Machine-learning estimates (not calculations)

When amorphous magnesium-germanium-selenium-sulfur (8 at.% Mg, 45 at.% Ge, 44 at.% Se and 3 at.% S) is calculated with ML-r2SCAN+rVV10 (remark: a learned potential made the glass), the formation energy per atom (E_form) is -0.26 eV per atom.